Machine-learning estimates, not calculations

## polar orthorhombic hafnium dioxide [Pca21, orthorhombic], interstitial tungsten (W_i) diffusion, +4 charge state
ML-DFT (r2SCAN) results
migration barrier: 2.7 eV

## gallium(III) nitride (GaN), (Ge_Ga + Hf_Ga) complex
ML-predicted hybrid DFT (HSE06) results
remark: shallow levels aren't counted
transition level above valence band (+2/0): 3.19 eV

## α-aluminium oxide, (B_Al + Cu_i) complex
surrogate hybrid DFT (HSE06) results
binding energy (positive if they attract) (B_Al(0) + Cu_i(+2) → B_Al–Cu_i(+2)): 1.05 eV

## magnesia (MgO), (C_O + P_O) complex
ML-predicted hybrid DFT (HSE06) results
binding energy (positive if they attract) (between neutral defects): 2.29 eV

## 4H-SiC [P63mc], Te on Si's site next to interstitial O
surrogate hybrid DFT (HSE06) results
remark: shallow levels aren't counted
transition level above valence band (+2/0): 1.44 eV

## silicon (Si), (C_i + Na_i) complex
surrogate hybrid DFT (HSE06) results
remark: shallow levels aren't counted
transition level above valence band (+1/0): 0.59 eV

## fluorite-type calcium fluoride [Fm-3m, cubic], migration of the Ni_Ca–Vac_Ca pair, -2 charge state
ML-estimated DFT (r2SCAN) results
migration barrier: 1.84 eV

## α-quartz germanium oxide [P3121, trigonal], migration of the C_O–Vac_O pair, +2 charge state
estimated DFT (r2SCAN) results
migration barrier: 2.86 eV

## aluminum nitride (AlN), migration of the Te_N–Vac_N pair, +2 charge state
ML-estimated hybrid DFT (HSE06) results
migration barrier: 4.7 eV

## zinc(II) oxide (ZnO), interstitial molybdenum (Mo_i) diffusion, +4 charge state
surrogate DFT (r2SCAN) results
migration barrier: 1.31 eV

## alpha-quartz silicon dioxide [P3221, trigonal], (Ag_Si + P_O) complex
ML-hybrid DFT (HSE06) results
remark: shallow levels aren't counted
transition level below conduction band (-2/-3): 1.89 eV

## HZO (HfZrO4) [Pc, monoclinic], (Na_Zr + Y_Zr) complex, ordered alloy
ML-hybrid DFT (HSE06) results
binding energy (positive if they attract) (between neutral defects): 0.77 eV

## cuprite (dicopper oxide), (Li_i + O_i) complex
ML-hybrid DFT (HSE06) results
binding energy (positive if they attract) (Li_i(+1) + O_i(-1) → Li_i–O_i(0)): 1 eV

## hexagonal lanthanum(III) oxide [P-3m1, trigonal], (H_i + K_i) complex
ML-hybrid DFT (HSE06) results
binding energy (positive if they attract) (H_i(-1) + K_i(+1) → H_i–K_i(0)): 0.32 eV

## hexagonal boron nitride, (C_N + Mg_B) complex
surrogate hybrid DFT (HSE06) results
binding energy (positive if they attract) (C_N(0) + Mg_B(-1) → C_N–Mg_B(-1)): 0.2 eV

## zinc-blende boron arsenide [F-43m, cubic], interstitial niobium (Nb_i) diffusion, +3 charge state
estimated DFT (r2SCAN) results
migration barrier: 2.5 eV